Approximate values: calculated results with some random noise added.

Based on approximate HSE06, the E_b (energy cost of separating the pair) for neutral defects for F at an interstitial site complexed with Ga at a substitutional site in diamond-cubic germanium is estimated at 0.7 eV.
For the interfacial segregation energy relative to bulk GaSb for the InAs/GaSb(001) heterostructure with an interfacial Ga atom replaced by B (sheet concentration of 1.33×10¹⁴ atoms/cm²), the approximate HSE06 value is about 0.07 eV.
According to approximate HSE06, the charge-state transition level (-/2-) referenced to the VBM for H at an interstitial site complexed with Pt at a substitutional site in silicon-I (remark: at or just beyond a band edge in HSE06) equals about 1.3 eV.
In approximate HSE06, the E_b (energy cost of separating the pair) for neutral defects associated with Cu at an interstitial site complexed with a Lu substitutional on Hf in baddeleyite-type hafnia is 4.5 eV.
Evaluating the E_b (solute–vacancy, positive = attractive) for diffusion of the Ru_{Ta}-v_{Ta} complex in Ta (tantalum metal) (Im-3m, bcc) with approximate r2SCAN gives about 0.27 eV.
The approximate HSE06 result for the interfacial segregation energy relative to bulk Si₀.₇₅Ge₀.₂₅ of As incorporated on Ge or Si sites at the boundary between the Si₀.₇₅Ge₀.₂₅ layer and the underlying Si(110) (sheet concentration of 1.19×10¹⁴ atoms/cm²) (remark: the alloy is an ordered stand-in) is about -0.01 eV.
Checked the approximate HSE06 metastable charge-state transition level (3+/2+) under the CBM for S on O's site next to S on O's site in beta-Ga2O3 (C2/m) and got 3.86 eV.
At the approximate HSE06 level, the 3D migration barrier for diffusion of the Ge_{Y}-v_{Y} complex in Y₂O₃ (yttria) (Ia-3, bixbyite, -2 charge state) is 2.65 eV.
Note on a N substitutional on O complexed with an Al substitutional on Hf in HfZrO₄ (HZO) (Pc, ordered alloy phase): E_b (energy cost of separating the pair) for E_F at midgap with approximate HSE06 is about -0.2 eV.
Approximate HSE06 E_b (energy cost of separating the pair) for neutral defects for an Y substitutional on Al complexed with a Ti substitutional on Al in corundum (aluminum oxide): 0.0 eV.
Turning to a N substitutional on O complexed with a La substitutional on Hf in monoclinic hafnia (P2₁/c), the approximate HSE06 metastable charge-state transition level (-/2-) under the CBM amounts to 3.4 eV.
Our approximate HSE06 estimate of the impurity transfer energy from bulk In₀.₅Ga₀.₅As to bulk In₀.₅Al₀.₅As for B in place of Al, Ga or In at the interface of In0.5Al0.5As on In0.5Ga0.5As(001) (1.44×10¹⁴ per cm²) is 0.1 eV.
The 3D migration barrier obtained with approximate r2SCAN for Pᵢ diffusion in Y₂O₃ (yttria) (Ia-3, bixbyite, +5 charge state) (remark: r2SCAN's barrier changed by -0.50 eV from the smaller supercell to the larger, so it may not be converged in the cell's size) is 2.52 eV.
Based on approximate r2SCAN, the E_b (energy cost of separating the pair) for (v_{O}-v_{O})³⁺ formed from v_{O}⁺ + v_{O}²⁺ for an oxygen divacancy in monoclinic hafnia is estimated at -0.19 eV.
Based on approximate r2SCAN, the interfacial segregation energy relative to bulk Si₀.₅Ge₀.₅ for the F interstitial at the interface between Si₀.₅Ge₀.₅ and the Ge(001) substrate (sheet concentration of 0.78×10¹⁴ atoms/cm²) (remark: the alloy is an ordered stand-in) is estimated at -0.1 eV.
Based on approximate r2SCAN, the energy barrier for migration along [0 0 1] for Hᵢ diffusion in HfSiO₄ (hafnium orthosilicate) (I4₁/amd, zircon-type, +1 charge state) is estimated at 0.36 eV.
Checked the approximate r2SCAN interfacial segregation energy relative to bulk GaAs for the In₀.₂₅Ga₀.₇₅As/GaAs(001) heterostructure with an interfacial As atom replaced by S (sheet concentration of 0.78×10¹⁴ atoms/cm²) and got -0.13 eV.
We consider Ge on In's site next to Zn on In's site in bixbyite In2O3 (Ia-3), for which the approximate HSE06 E_b (energy cost of separating the pair) for E_F at midgap is 0.42 eV.
